melt-quenched amorphous 77HfO2·18TiO2·5ZrO2 | ML-r²SCAN+rVV10 (remark: a learned potential made the glass) | mass density 8.40 g/cc
melt-quenched amorphous 68La2O3·32Al2O3 | ML-r²SCAN+rVV10 (remark: a learned potential made the glass) | mass density 5.49 g/cc
melt-quenched amorphous 32.5Al2O3·53HfO2·14.6ZrO2 | ML-r²SCAN+rVV10 (remark: a learned potential made the glass) | mass density 6.42 g/cc
melt-quenched amorphous Ti25As26Te49 | ML-r²SCAN+rVV10 (remark: a learned potential made the glass) | mass density 5.18 g/cc
amorphous Ta62Cr26Si12 oxide | ML-r²SCAN+rVV10 (remark: a learned potential made the glass) | mass density 6.11 g/cc
melt-quenched amorphous As48P52 | ML-r²SCAN+rVV10 (remark: a learned potential made the glass) | mass density 3.65 g/cc
melt-quenched amorphous Al0.51Si0.49O1.449N0.198 | ML-r²SCAN+rVV10 (remark: a learned potential made the glass) | mass density 2.76 g/cc
melt-quenched amorphous In9As54Se37 | ML-r²SCAN+rVV10 (remark: a learned potential made the glass) | mass density 4.83 g/cc
amorphous Ta75B20Zr5 oxide | ML-r²SCAN+rVV10 (remark: a learned potential made the glass) | mass density 6.59 g/cc
amorphous Ti52Hf48 | ML-r2SCAN (remark: a learned potential made the glass) | mass density 9.65 g/cc
melt-quenched amorphous 78.2SiO2·14.9B2O3·6.9CaO | ML-r²SCAN+rVV10 (remark: a learned potential made the glass) | mass density 2.18 g/cc
melt-quenched amorphous Ge31Te23Se46 | ML-r²SCAN+rVV10 (remark: a learned potential made the glass) | mass density 4.60 g/cc
a-Fe62Co25Ta13 | ML-r2SCAN (remark: a learned potential made the glass) | mass density 9.71 g/cc
melt-quenched amorphous 55.8BaO·21.2La2O3·23SiO2 | ML-r²SCAN+rVV10 (remark: a learned potential made the glass) | mass density 5.39 g/cc
melt-quenched amorphous 79HfO2·11SiO2·10WO3 | ML-r²SCAN+rVV10 (remark: a learned potential made the glass) | mass density 8.12 g/cc
melt-quenched amorphous Hf0.61Y0.31Si0.08O0.981N0.576 | ML-r²SCAN+rVV10 (remark: a learned potential made the glass) | mass density 7.90 g/cc